Machine-learning estimates, not calculations

Crystal & Functional & Remark & Work of separation [J/m²] \\
\hline
Ca(001) bonded to HfSi(210) (FeB structure) & ML-predicted r²SCAN+rVV10 & this method has passed no lab check, and failed one on pairs that react & 1.7 \\
R-3m Bi(0001) on P21/m In6S7(001) & ML-predicted r²SCAN+rVV10 & this method failed a lab check: work of separation & 0.3 \\
R-3m SrNiF6(11-20) on a C2/c Li3TaO4(001) substrate & ML-predicted r²SCAN+rVV10 & - & 0.9 \\
Pmc21 AlGaN2(100) [wurtzite (11-20)] on Fm-3m Ar(100) & ML-predicted r²SCAN+rVV10 & - & 0.2 \\